Estimated by a model fitted to DFT

| Compound | Theory | Remark | Ideal work of separation [J/m^2] |
|---|---|---|---|
| orthorhombic GeAsSe (001) grown on tetragonal Cu2ZnGeS4 (001) | estimated r²SCAN+rVV10 | - | 0.5 |
| Pm-3n Nb3Au(100) on P63/mmc Tl(10-10) | estimated r²SCAN+rVV10 | - | 2 |
| ScAl$_{3}$ (110)/ScPt$_{3}$ (111) | estimated r²SCAN+rVV10 | - | 3.6 |
| ZnRh$_{2}$O$_{4}$ (100)/PbBrF (001) | estimated r²SCAN+rVV10 | - | 1 |
| Pm-3m CoGa(110) on Pm-3m LuMg(100) | estimated r²SCAN+rVV10 | - | 3.2 |
| Mo$_{2}$N (101)/CrO$_{2}$ (110) | estimated r²SCAN+rVV10 | - | 3.6 |
| MoSi$_{2}$ (001)/NdSe (100) | estimated r²SCAN+rVV10 | - | 1.9 |
| WSi$_{2}$ (001)/KAlF$_{4}$ (001) | estimated r²SCAN+rVV10 | this method failed a lab check: work of separation | 0.2 |
| Co$_{2}$AlSi$_{2}$ (0001)/AgCuS (100) | estimated r²SCAN+rVV10 | this method failed a lab check: work of separation | 1.6 |
| Nb (100)/MgB$_{2}$ (10$\bar{1}$0) | estimated r²SCAN+rVV10 | - | 6.4 |
| hexagonal La (0001)/ErAuSn (110) | estimated r²SCAN+rVV10 | this method failed a lab check: work of separation | 2.4 |
| HfS$_{2}$ (0001)/BiI$_{3}$ (0001) | estimated r²SCAN+rVV10 | - | 0.2 |